Estimates, from a fitted model

For each compound: ML-estimated band-gap energy [eV]; ML-estimated enthalpy of formation [eV/atom]
TlGd0.99Pr0.01Te2: 1.01, -1.16
SbAsPt: 0.27, -0.60
BeTe0.79Se0.21: 2.85, -0.57
Cs4Ag6P5: 1.45, -0.30
CuIn0.8Ga0.2S2: 1.60, -0.64
Rb2AuAsS4: 2.01, -0.70
K0.08Ag3.92SeO: 0.76, -0.22
HfS1.87Te0.13: 1.32, -1.71
Al2Te2Se: 2.33, -0.81
NiIn2Te4: 0.61, -0.33
Ag3NbS4: 2.44, -0.52
Rb5La3Ag14S14: 1.97, -0.93
RbAgCl2: 4.09, -1.44
SnH5CI1.8Cl1.2N2: 2.06, -0.36
Ba3Zn6In3As2P7: 0.77, -0.62
Ca3.21Ho0.79P3: 1.40, -1.41
Ta0.69Ba0.31Ru3S4 (#223): 0.56, -0.75
Ba3GeSb2Se8: 1.11, -1.17
Cs2WO0.64Cl5.36: 1.23, -1.77
BaP2V2O11: 2.46, -2.65
Sn0.9Ge0.1Sb2Te4 (#166): 0.35, -0.21
Gd0.11Sm0.89ScO3: 5.60, -3.91
CaCeSi2O6F0.3Br0.7: 3.73, -3.39
ZnFe0.89Mn0.11O2: 2.55, -1.67
Sr2Zn4Si3P8: 1.66, -0.59
Ba7Ti3Mo2O17: 1.28, -3.10
La7HoS12: 2.38, -2.45
Pb3FeO4Cl (#62): 2.04, -1.35
KSbSe6Te2: 1.35, -0.31
Al0.13Ga0.87Sb: 0.87, -0.23
SnScZnS3: 1.48, -1.27
Br0.06Cl0.94: 3.07, -0.14